{"compound": "cubic LiCl(100) on a cubic Cs2S(110) substrate", "method": "ML-r2SCAN+rVV10", "shortest interatomic distance across the interface [Å]": 2.4}
{"compound": "cubic ZnGa2O4(100) on a L12 NbRh3(100) substrate", "method": "ML-r2SCAN+rVV10", "shortest interatomic distance across the interface [Å]": 2.0}
{"compound": "Fd-3m MgCu2(111) on I41/a NbO2(101)", "method": "ML-r2SCAN+rVV10", "shortest interatomic distance across the interface [Å]": 1.9}
{"compound": "cubic Ge(111) on a ferroelectric orthorhombic HfO2(100) substrate", "method": "ML-r2SCAN+rVV10", "shortest interatomic distance across the interface [Å]": 1.9}
{"compound": "bcc Cr(111) on a cubic CdTe(111)B substrate", "method": "ML-r2SCAN+rVV10", "shortest interatomic distance across the interface [Å]": 2.6}
{"compound": "tetragonal Sn(110) on a tetragonal Ba4As2O(001) substrate", "method": "ML-r2SCAN+rVV10", "shortest interatomic distance across the interface [Å]": 2.8}
{"compound": "β-KBiS2(11-20) on a cubic InP(111)A substrate, fit 3", "method": "ML-r2SCAN+rVV10", "shortest interatomic distance across the interface [Å]": 2.6}
{"compound": "cubic BaNbO3(110) on a β-BeO2H2(001) substrate", "method": "ML-r2SCAN+rVV10", "shortest interatomic distance across the interface [Å]": 1.5}
{"compound": "cubic PbSe(100) on a tetragonal AlGaAs2(112) [zincblende (110)] substrate", "method": "ML-r2SCAN+rVV10", "shortest interatomic distance across the interface [Å]": 2.4}
{"compound": "Cmmm Nb5B6(010) on Ibam SiS2(100)", "method": "ML-r2SCAN+rVV10", "shortest interatomic distance across the interface [Å]": 2.3}
{"compound": "fcc Ag(110) on a cubic CaTe(100) substrate", "method": "ML-r2SCAN+rVV10", "shortest interatomic distance across the interface [Å]": 2.9}
{"compound": "cubic Ca(100) on a monoclinic BaTi2O5(10-1) substrate", "method": "ML-r2SCAN+rVV10", "shortest interatomic distance across the interface [Å]": 2.2}
{"compound": "P63/m Ti3Se4(10-10) on Pnnm FeSe2(010)", "method": "ML-r2SCAN+rVV10", "shortest interatomic distance across the interface [Å]": 2.4}
{"compound": "P63/mcm Zr5Al3C(10-10) on Fddd Sc2Se3(001), fit 2", "method": "ML-r2SCAN+rVV10", "shortest interatomic distance across the interface [Å]": 2.5}
{"compound": "cubic NaBr(100) on a cubic CoSi2(110) substrate", "method": "ML-r2SCAN+rVV10", "shortest interatomic distance across the interface [Å]": 2.9}
{"compound": "P63/mmc CrSb(10-10) on P21/c Mg3As2O8(011)", "method": "ML-r2SCAN+rVV10", "shortest interatomic distance across the interface [Å]": 2.0}